cubic TiN (100)/orthorhombic PtGe (001) interface by ML-r2SCAN+rVV10 (remark: this method failed a lab check) → ideal work of separation 1.35 J/m^2